Estimates for ideal, clean interfaces

## monoclinic MoO2(010) grown on MgTi2O5(001)
ML-estimated r2SCAN+rVV10 results
remark: this method failed a lab check: work of separation
work of separation: 0.86 J/m²

## TmOI(001) grown on tetragonal HfO2(001)
ML-estimated r2SCAN+rVV10 results
work of separation: 0.24 J/m²

## Sc3InN(110) grown on LaRh2(110)
ML-estimated r2SCAN+rVV10 results
work of separation: 3.06 J/m²

## SrSn2As2(0001) grown on Hf2Ge(101)
ML-estimated r2SCAN+rVV10 results
work of separation: 1.4 J/m²

## Ca(111) on Y-ended YB2(0001) (aluminium diboride structure)
ML-estimated r2SCAN+rVV10 results
remark: this method has passed no lab check, and failed one on pairs that react
work of separation: 1.34 J/m²

## Cu(001)/NiGe(011)
ML-estimated r2SCAN+rVV10 results
remark: this method has passed no lab check, and failed one on pairs that react
work of separation: 2.6 J/m²

## RuB2(001) grown on hexagonal Co(0001)
ML-estimated r2SCAN+rVV10 results
work of separation: 3.05 J/m²

## PtGe2(110) grown on FeAl3Si2(001)
ML-estimated r2SCAN+rVV10 results
work of separation: 2.4 J/m²

## IrGe4(10-10) grown on bcc W(100)
ML-estimated r2SCAN+rVV10 results
work of separation: 4.05 J/m²

## Sn(100)/TiO2-terminated BaTiO3(001)
ML-estimated r2SCAN+rVV10 results
remark: this method failed a lab check: a work of adhesion's change between two substrates
work of separation: 0.75 J/m²

## SrPd2(111) grown on SrZn2P2(0001)
ML-estimated r2SCAN+rVV10 results
remark: this method failed a lab check: work of separation
work of separation: 1.55 J/m²

## BeF2(10-11) grown on ZnSe(110)
ML-estimated r2SCAN+rVV10 results
work of separation: 0.29 J/m²

## Fm-3m TiN(100) on I-42m Ag2BaGeS4(001)
ML-estimated r2SCAN+rVV10 results
remark: this method failed a lab check: work of separation
work of separation: 0.78 J/m²

## LaMg3(110) grown on ZrB12(110)
ML-estimated r2SCAN+rVV10 results
work of separation: 3.96 J/m²

## I4/mmm HfH2(112) on Pca21 ZrO2(100)
ML-estimated r2SCAN+rVV10 results
remark: this method failed a lab check: work of separation
work of separation: 1.54 J/m²

## Mo(111) grown on Ca3Ti2O7(100)
ML-estimated r2SCAN+rVV10 results
remark: this method failed a lab check: work of separation
work of separation: 1.89 J/m²

## Hf(10-11) grown on RbErO2(10-14)
ML-estimated r2SCAN+rVV10 results
remark: this method failed a lab check: work of separation
work of separation: 1.46 J/m²

## MoP(0001) grown on VH2(111)
ML-estimated r2SCAN+rVV10 results
work of separation: 4.16 J/m²

## MoN(10-10) grown on AgLaOS(001)
ML-estimated r2SCAN+rVV10 results
remark: this method failed a lab check: work of separation
work of separation: 1.42 J/m²

## P6/mmm LaCu2(10-10) on Cmce Ga(100)
ML-estimated r2SCAN+rVV10 results
work of separation: 2.61 J/m²

## Ta3AlC2(0001) grown on NbBO4(110)
ML-estimated r2SCAN+rVV10 results
remark: this method failed a lab check: work of separation
work of separation: 3.21 J/m²

## PdGe(101) grown on cubic CuI(111)A
ML-estimated r2SCAN+rVV10 results
remark: this method failed a lab check: work of separation
work of separation: 0.85 J/m²

## hexagonal Co(10-10) grown on MgPdF6(01-12)
ML-estimated r2SCAN+rVV10 results
remark: this method failed a lab check: work of separation
work of separation: 1.84 J/m²

## Ta(110)/CaWO4(001)
ML-estimated r2SCAN+rVV10 results
remark: this method failed a lab check: a work of adhesion's change between two substrates
work of separation: 1.68 J/m²

## I4/mcm Co2B(211) on Im-3m Cs(110)
ML-estimated r2SCAN+rVV10 results
work of separation: 1 J/m²

## Fd-3m LaMg2(111) on P-3m1 TiSe2(0001)
ML-estimated r2SCAN+rVV10 results
work of separation: 1.99 J/m²

## NdS(100) grown on Al(111)
ML-estimated r2SCAN+rVV10 results
work of separation: 1.25 J/m²

## Al(001)/tetragonal zirconia-structured ZrO2(101)
ML-estimated r2SCAN+rVV10 results
remark: this method failed a lab check: a work of adhesion's change between two substrates
work of separation: 0.87 J/m²

## Pm-3m TbMg(100) on P4/mmm CoPt(101)
ML-estimated r2SCAN+rVV10 results
work of separation: 3.74 J/m²

## Ag(110) grown on rhombohedral Al2O3(01-12)
ML-estimated r2SCAN+rVV10 results
remark: this method failed a lab check: work of separation
work of separation: 0.82 J/m²

## Li(110)/NiSi(210)
ML-estimated r2SCAN+rVV10 results
remark: this method has passed no lab check, and failed one on pairs that react
work of separation: 2.4 J/m²

## TiSi(001) grown on FePd(001)
ML-estimated r2SCAN+rVV10 results
work of separation: 3.88 J/m²